Q: What does ML-hybrid DFT (HSE06) give for a-Ga–Ge–Te–Se (30 at.% Ga, 10 at.% Ge, 46 at.% Te and 14 at.% Se) (remark: a learned potential made the glass)?
A: The predicted gap without tail states is 1.70 eV.

Q: What does an ML model of a dielectric-dependent hybrid + spin-orbit coupling give for BaZrO3/Sr0.5Pb0.5Zr0.75Sn0.25O3, strained to BaSnO3 (001) (remark: this method failed a lab check)?
A: The hole barrier from the first layer into the second is -0.99 eV.

Task: estimate the ML-hybrid DFT (HSE06) result for MgGa2SiP4 [I-42m, tetragonal].
Answer: predicted band gap 2.18 eV

Task: estimate the ML-HSE06 + spin-orbit coupling result for ZnTe/CdTe0.3125Se0.6875, strained to InP (001) (remark: this method failed a lab check).
Answer: hole barrier from the first layer into the second 0.39 eV

Q: What does an ML model of the study of a defect (r2SCAN+rVV10, against HSE06's band edges) give for interstitial Ca in InAs [P63mc] (remark: further charges may be stable)?
A: The defect's formation energy in mid-gap, under the growth that favours it is 0.85 eV.

Q: What does ML-r2SCAN+rVV10 give for MgGa2H6ICl [P1]?
A: The hole mass is 2.04 m_e.

Task: estimate the ML-r2SCAN+U result for Fe7Al(PO4)8 [P1, triclinic] (remark: without LO-TO splitting).
Answer: top optical phonon 1239 cm⁻¹

Task: estimate the ML-DFT (r2SCAN) result for amorphous HfSiO4 with a crystalline Ni3W metal gate (remark: a learned potential made the glass).
Answer: unrelaxed work of separation 1.47 J/m²

Q: What does ML-DFT (r2SCAN) give for a (113)-oriented surface of I5VSi [P4/mmm, tetragonal]?
A: The work function is 5.24 eV.

Task: estimate the ML-r2SCAN+rVV10 result for a (101)-oriented surface of Au2Se [P4/nmm, tetragonal].
Answer: work function 5.20 eV

Task: estimate the ML-DFT (r2SCAN) result for W–Co amorphous alloy (63 at.% W and 37 at.% Co) (remark: a learned potential made the glass).
Answer: formation energy 0.33 eV/atom

Q: What does ML-r2SCAN+rVV10 give for a (001)-oriented surface of Hf24TiAg8AsH2 [Pmma, orthorhombic]?
A: The surface energy is 1.90 J/m².

Q: What does ML-r2SCAN+rVV10 with HSE06 band edges give for the Mg (10-10)/1L-SnS junction (remark: this method failed a lab check)?
A: The electron barrier is 0.55 eV.

Task: estimate the ML-r2SCAN+U+rVV10 result for NaAgCoBr4 [I-4, tetragonal].
Answer: mean electron mass 20.8 electron masses

Task: estimate the ML-r2SCAN+rVV10 result for Au2HfS3 [P21/c, monoclinic].
Answer: predicted band gap 0.78 eV

Task: estimate the ML-r2SCAN+rVV10 result for a-AlSiZrOx (Al:Si:Zr = 38:35:27) (remark: a learned potential made the glass).
Answer: density 3.46 g/cm³

Task: estimate the ML model of the study of a defect (r2SCAN, against HSE06's band edges) result for molybdenum replacing gallium in ordered In0.25Ga0.75N [Cm, monoclinic] (remark: further charges may be stable).
Answer: defect's formation energy in mid-gap, under the growth that favours it 0.81 eV

Task: estimate the ML-r2SCAN+rVV10 with HSE06 band edges result for a hydrogen interstitial defect in CaAl2Te4 [P4/nbm, tetragonal] (Δμ at the growth limit of lowest defect ΔHf) (remark: further charges may be stable).
Answer: formation energy with Fermi level in mid gap 1.76 eV

Q: What does ML-r2SCAN+rVV10 give for Cu3Au (111) on a NaTaO3 (001) substrate (remark: this method failed a lab check)?
A: The work of separation is 0.75 J/m².

Task: estimate the ML-DFT (r2SCAN) result for a (107)-oriented surface of Mg5PdSn [P4/mmm, tetragonal].
Answer: adsorption energy of CO by r2SCAN -0.80 eV

Q: What does ML-r2SCAN+rVV10 with HSE06 band edges give for the Cd (10-10)/1L-arsenene junction (remark: this method failed a lab check)?
A: The electron barrier is 0.61 eV.

Task: estimate the ML-r2SCAN+D4 result for a (02-21)-oriented surface of Ag2HfI6 [R-3, rhombohedral].
Answer: surface energy 0.15 J/m²

Q: What does ML-r2SCAN+rVV10 give for a Ti2AlN (0001)/Ge2Sb2Te5 (0001) stack (remark: this method failed a lab check)?
A: The work of separation is 2.31 J/m².

Q: What does ML-hybrid DFT (HSE06) give for Sc2CoAgSn2 [Pmc21, orthorhombic]?
A: The predicted band gap is 0.00 eV.

Q: What does ML-r2SCAN+rVV10 give for C6H22MnN4O8 [P-1, triclinic]?
A: The hole mass is 24.5 m_e.

Q: What does ML-DFT (r2SCAN) give for amorphous Al35K34Hf19Co12 oxide (remark: a learned potential made the glass)?
A: The static dielectric constant is 9.5.

Task: estimate the ML-DFT-PBEsol result for Ta2CoOs2Ir [Pmma].
Answer: predicted band gap 0.00 eV

Q: What does ML-r2SCAN+rVV10 give for LiNaSe [R-3m]?
A: The predicted band gap is 3.07 eV.

Task: estimate the ML-r2SCAN+U result for Ru3V(PO4)6 [P1, triclinic].
Answer: mean electron mass 9.3 electron masses

Task: estimate the ML-r2SCAN+rVV10 with HSE06 band edges result for the cubic HfO2 (111)/K2Pt (110) heterointerface.
Answer: valence offset (film less substrate) -2.34 eV

Task: estimate the ML-PBEsol + spin-orbit coupling result for Pt5AlB [P4/mmm, tetragonal].
Answer: resistivity at 300 K 25.0 μΩ cm

Q: What does ML-HSE06 on a learned potential's paths give for copper vacancy migration in copper gallium selenide (CuGaSe2) [I-42d, tetragonal] (ion charge: 1, path: the easiest)?
A: The migration barrier is 0.96 eV.